This document contains no calculations or measurements, only machine-learned estimates of what each named method would give. Some random noise has been added.

Result for the Ag-Ga pair (Ag(Si)–Ga(Ge)) in zinc-blende Si0.5Ge0.5 (ordered mixed crystal), surrogate HSE level, E_bind (> 0 is attractive) for neutral pair from neutral constituents: about 0.4 eV.
As for a complex of substitutional Mn and a Ta interstitial defect (Mn_Si–Taᵢ) in silicon-I, the Eb (positive means attraction) for neutral defects with surrogate HSE comes out at 2.9 eV.
Applied to Pt on Si's site next to interstitial Au in zinc-blende SiGe (F-43m, an ordered alloy), surrogate HSE gives the E_b (neutral defects, positive means attraction) as 1.81 eV.
Surrogate HSE predicts the total association energy (energy released when the vacancy and all dopants come together, all species neutral) for a vacancy with one Be and one N on neighbouring lattice sites in α-germanium to be about 2.40 eV.
With the surrogate HSE functional, the binding energy (positive if they attract) (between neutral defects) for the Co<sub>Ge</sub>–Pt<sub>Si</sub> center in zinc-blende SiGe (F-43m, #216, an ordered alloy) works out to 0.2 eV.
The table lists the surrogate HSE neutral-interstitial binding energy for interstitial Mn added to the vacancy-centred Ga3V cluster in diamond-cubic Ge as 2.76 eV.
The binding energy of the complex for neutral pair from neutral constituents (energy released on pairing) that surrogate HSE assigns to the Ag–Co complex (Ag_i–Co_Ge) in α-germanium is 1.8 eV.
According to surrogate HSE, the total binding energy (neutral cluster relative to all its separate neutral parts, positive if bound) for a single NC3V defect in Ge equals about 2.6 eV.
Based on surrogate HSE, the E_bind (isolated defects minus complex) for neutral defects for Ca_Si–Cr_i in zinc blende SiGe (F-43m, No. 216, ordered alloy structure) is estimated at 2.3 eV.
For the defect in Si-I made by adding the Mo interstitial to the vacancy-centred MgV cluster (remark: all defects neutral), we find the surrogate HSE interstitial-to-cluster binding energy to be 2.4 eV.
The entry for Pd on Si's site next to Ta on Si's site in zinc-blende SiGe (F-43m, an ordered alloy) records the surrogate HSE binding energy (neutral pair from neutral constituents, energy released on pairing) as 2.0 eV.
For Be on Ge's site next to W on Ge's site in zinc-blende SiGe (F-43m, an ordered alloy), the binding energy (positive means attraction) for neutral defects expected from surrogate HSE is 0.4 eV.
Using surrogate HSE, we find that the binding energy (positive if they attract) (between neutral defects) for interstitial lithium complexed with a substitutional gold atom in diamond-cubic germanium is about 0.7 eV.
Within the surrogate HSE approximation, the binding energy of the added interstitial for a single Fe interstitial attached to the P2V complex in diamond-cubic germanium (remark: all defects neutral) takes the value about 3.8 eV.
Our surrogate HSE estimate of the binding energy E_b for neutral pair from neutral constituents (energy cost of separating the pair) for Sb_Ge-Nb_i in Ge is about 0.2 eV.
